Surrogate-model predictions (not first-principles results)

We ran ML-r2SCAN+rVV10 with HSE06 band edges on the Ti₆O(10-10) [P-31c]/SrCO₃(001) [Pnma] contact (remark: this method failed a lab check) and found that its electron barrier is 0.82 eV.
When the YZn₃/BP(110) metal-semiconductor junction is calculated with ML-r²SCAN, the interface energy is 1.01 J/m².